A fitted model's guesses for materials that may not exist:

- Ir (001)/KCl (001) stack: ML-r²SCAN+rVV10 with HSE06 band edges Schottky barrier height for electrons 3.19 eV
- Mg15MnFe9Co12 (space group Amm2): ML-r2SCAN meta-GGA formation enthalpy 0.07 eV per atom
- Na₄GeSe₄·14H₂O (space group C2): ML-r²SCAN+rVV10 effective mass of electrons 0.54 m_e
- Ge/AlAs0.1875P0.8125 on GaP(001): ML-HSE06+SOC (remark: this method failed a lab check) hole barrier from Ge into AlAs₀.₁₈₇₅P₀.₈₁₂₅ 1.78 eV
- C₁₅H₁₂Cl₄O₂ (space group P1̄): ML-r²SCAN+rVV10 formation enthalpy -0.17 eV per atom
- W₆LiSe₈ (space group P1̄), neutral Se vacancy, Se-rich: ML-r2SCAN meta-GGA energy of formation 2.75 eV
- BiBa₂CsI₂ (space group P3̄m1): ML-r²SCAN+rVV10 formation enthalpy -1.63 eV per atom
- tantalum containing dissolved rhenium at 400 kelvin: ML-r2SCAN meta-GGA grain boundary segregation free energy -0.19 eV
- ZnIn2GeP4 (space group I-42m): ML-HSE06 hybrid DFT formation enthalpy -0.27 eV per atom
- NaCl (100) [Fm3̄m]/LaOS (110) [Cmce]: ML-r²SCAN+rVV10 (remark: this method failed a lab check) work of interfacial separation 0.42 J/m²
- InVNaCs₃O₆ (space group F4̄3m): ML-HSE06 hybrid DFT estimated energy gap 4.33 eV
- WN (101̄0) [P6̄m2]/6H SiC (0001)B: ML-r²SCAN+rVV10 (remark: this method failed a lab check) work of interfacial separation 2.53 J/m²